Output of a DFT surrogate for known or invented materials (not first-principles results)

film of YSi on CdSe(10-10) by ML-DFT-r2SCAN => interface energy per unit area -1.13 J/m²
film of V3Ir on 6H-SiC(000-1) by ML-DFT-r2SCAN => interface energy per unit area 2.09 J/m²
film of CoSi on InAlAs2(001) by ML-DFT-r2SCAN => interface energy per unit area 1.81 J/m²
Er5Si3 on Ge(110) by ML-DFT-r2SCAN => interface energy per unit area -0.56 J/m²
film of Cu2As on O-terminated diamond(111) by ML-DFT-r2SCAN => interface energy per unit area -2.19 J/m²
film of Au2Pb on β-Ga2O3(001) by ML-DFT-r2SCAN => interface energy per unit area 1.20 J/m²
film of VPd2 on CdTe(110) by ML-DFT-r2SCAN => interface energy per unit area 0.62 J/m²
film of Pt2Ga3 on InGaAs2(001) by ML-DFT-r2SCAN => interface energy per unit area 0.83 J/m²